Estimated by a model fitted to DFT

Task: estimate the estimated r²SCAN+rVV10 result for Fm-3m Ir(111) on Pa-3 PdSb2(111).
Answer: interface separation energy 2.9 J m-2

Q: What does estimated r²SCAN+rVV10 give for I4/mcm CuAl2(110) on P-6m2 WN(0001)?
A: The interface separation energy is 5.1 J m-2.

Task: estimate the estimated r²SCAN+rVV10 result for I4/mmm TiAl3(101) on C2/c LuNbO4(010) (remark: this method failed a lab check: work of separation).
Answer: interface separation energy 1.4 J m-2

Task: estimate the estimated r²SCAN+rVV10 result for Hf3Ge (100) (P4_2/n) with a Ru (10-10) (P6_3/mmc) overlayer.
Answer: interface separation energy 5 J m-2

Task: estimate the estimated r²SCAN+rVV10 result for K2O (111) (Fm-3m) with a TiGe2 (111) (Fddd) overlayer (remark: this method failed a lab check: work of separation).
Answer: interface separation energy 0.6 J m-2

Task: estimate the estimated r²SCAN+rVV10 result for I4/mmm MoSi2(001) on P63mc MgTe(10-10) (remark: this method failed a lab check: work of separation).
Answer: interface separation energy 0.8 J m-2

Q: What does estimated r²SCAN+rVV10 give for Nb2Se (001) (C2/m) with a Lu (0001) (P6_3/mmc) overlayer?
A: The interface separation energy is 2.3 J m-2.

Q: What does estimated r²SCAN+rVV10 give for Fm-3m NbN(100) on I41md NbAs(101)?
A: The interface separation energy is 1.9 J m-2.